# Learned estimates of DFT results for real and hypothetical materials

Cs3Ta(O2)4 (No. 121), temperature: 300 K by ML-r2SCAN meta-GGA => lattice thermal conductivity of a polycrystal with 100 nm grains 0.6 W m-1 K-1
Ba4In2Ga2Te7Se5 (C2/m) by ML-r²SCAN+rVV10 => volume per atom 33 Å3/atom